Machine-learning estimates, not calculations

| Compound | Space group | System | Method | Result |
|---|---|---|---|---|
| zinc-blende SiGe | - | nearest-neighbor O_{Ge}–Mg_{Ge} pair, an ordered alloy | estimated hybrid DFT (HSE06) | binding energy for (Mg_{Ge}–O_{Ge})′′ formed from Mg_{Ge}′′ + O_{Ge}× (positive = bound) 0.91 eV |
| β-Ga₂O₃ | - | nearest-neighbor Mo_{Ga}–F_{O} pair | ML-hybrid DFT (HSE06) | binding energy for (F_{O}–Mo_{Ga})•••• formed from F_{O}• + Mo_{Ga}••• (positive = bound) -1.34 eV |
| wurtzite ZnO | - | nearest-neighbor Clᵢ–C_{O} pair | estimated hybrid DFT (HSE06) | binding energy for Fermi level at the conduction band minimum (positive = bound) 1.56 eV |
| ferroelectric orthorhombic HfO₂ | - | nearest-neighbor Te_{O}–Sc_{Hf} pair | ML-estimated hybrid DFT (HSE06) | binding energy for neutral pair from neutral constituents (positive = bound) 1.73 eV |
| cubic Y₂O₃ | Ia-3 | nearest-neighbor Ta_{Y}–Sr_{Y} pair | estimated hybrid DFT (HSE06) | binding energy for neutral pair from neutral constituents (positive = bound) 4.76 eV |
| wurtzite AlN | - | nearest-neighbor Nᵢ–Ca_{Al} pair | ML-estimated hybrid DFT (HSE06) | binding energy for (Ca_{Al}–Nᵢ)× formed from Ca_{Al}′ + Nᵢ• (positive = bound) 1.05 eV |
| alpha-GaN | - | nearest-neighbor Gaᵢ–F_{N} pair | ML-hybrid DFT (HSE06) | binding energy for (F_{N}–Gaᵢ)••• formed from F_{N}•• + Gaᵢ• (positive = bound) 0.29 eV |
| h-BN | - | nearest-neighbor Oᵢ–Ge_{B} pair | ML-hybrid DFT (HSE06) | binding energy for (Ge_{B}–Oᵢ)′ formed from Ge_{B}• + Oᵢ′′ (positive = bound) 3.73 eV |
| 4H-SiC | - | nearest-neighbor Cᵢ–Br_{C} pair | ML-predicted hybrid DFT (HSE06) | binding energy for Fermi level at the conduction band minimum (positive = bound) 2.25 eV |
| α-Al2O3 | R-3c | S on O's site next to Zr on Al's site | surrogate hybrid DFT (HSE06) | binding energy for (S_{O}–Zr_{Al})••••• formed from S_{O}•••• + Zr_{Al}• (positive = bound) -1.08 eV |
| m-ZrO₂ | - | nearest-neighbor Sb_{Zr}–Nb_{Zr} pair | ML-hybrid DFT (HSE06) | binding energy for (Nb_{Zr}–Sb_{Zr})′′ formed from Nb_{Zr}′ + Sb_{Zr}′ (positive = bound) -0.07 eV |
| rutile GeO₂ | - | nearest-neighbor Mnᵢ–Be_{Ge} pair | ML-hybrid DFT (HSE06) | binding energy for (Be_{Ge}–Mnᵢ)•• formed from Be_{Ge}′ + Mnᵢ••• (positive = bound) 3.85 eV |
| quartz (SiO₂) | P3₂21 | nearest-neighbor Crᵢ–C_{Si} pair | estimated hybrid DFT (HSE06) | binding energy for (C_{Si}–Crᵢ)•• formed from C_{Si}× + Crᵢ•• (positive = bound) 1.42 eV |
| ZnGaInO₄ | P2/m | nearest-neighbor Si_{In}–Li_{Zn} pair, an ordered alloy | ML-hybrid DFT (HSE06) | binding energy for (Li_{Zn}–Si_{In})•• formed from Li_{Zn}• + Si_{In}• (positive = bound) 0.17 eV |
| alpha-SnO | P4/nmm | Nb on Sn's site next to interstitial C | ML-predicted hybrid DFT (HSE06) | binding energy for Fermi level at the valence band maximum (positive = bound) -0.22 eV |
| 2H-WS₂ | P6₃/mmc | nearest-neighbor O_{S}–Li_{W} pair | surrogate hybrid DFT (HSE06) | binding energy for (Li_{W}–O_{S})′′′ formed from Li_{W}′′′ + O_{S}× (positive = bound) 0.53 eV |